Output of a DFT surrogate

We ran an ML model of a dielectric-dependent hybrid with spin–orbit coupling on the KTaO3/SrHfO3 interface, strained to LSAT (001) (remark: this method failed a lab check) and found that its band offset VBM(KTaO3) − VBM(SrHfO3) is 0.03 eV.
We ran ML-r²SCAN+rVV10 on melt-quenched amorphous Si-Y-Al-Sn-O (cation ratio Si:Y:Al:Sn = 81:7:6:6) (remark: a learned potential made the glass) and found that its Young's modulus is 69 GPa.
We ran ML-r2SCAN on the (103) surface of BaFe2P2 (I4/mmm) and found that its specific surface energy is 0.88 J/m^2.
When amorphous La61Zr26Ge13 oxide is calculated with ML-r²SCAN+rVV10 (remark: a learned potential made the glass), the Young's modulus is 91 GPa.
When Cu2Cl3 (No. 191) is calculated with ML-r2SCAN, the B_0 is 28.7 GPa.
We ran ML-r2SCAN on Na4F3I (No. 31) and found that its electron effective mass is 0.45 m_e.
When La2TcO5 (No. 85) (at 300 K) is calculated with ML-r2SCAN, the lattice thermal conductivity κ_l in the absence of isotopic disorder is 4.7 W/m-K.
We ran ML-r2SCAN on the (101) surface of Zr6Ge2O (P4/mnc) and found that its adsorption energy E_ads of H at the r2SCAN level is -1.41 eV.
When the (20-1) surface of TaNb2N5 (C2/m) is calculated with ML-r²SCAN+rVV10, the VBM depth below vacuum is 6.11 eV.
We ran ML-r²SCAN+rVV10 on NiAl(110) on a MoN(10−10) (δ-MoN structure) substrate (remark: this method failed a lab check) and found that its interfacial cleavage energy is 2.35 J/m^2.
When an orthorhombic perovskite NaMgF3(010)/rhombohedral NaErS2(10-14) heterostructure is calculated with ML-r²SCAN+rVV10 with HSE06 band edges (remark: 4f levels left out), the band offset VBM(NaMgF3) − VBM(NaErS2) is -4.64 eV.
When melt-quenched amorphous Mg-Ta-Si-O (cation ratio Mg:Ta:Si = 62:20:18) is calculated with ML-r2SCAN (remark: a learned potential made the glass), the ΔE_f is -2.94 eV per atom.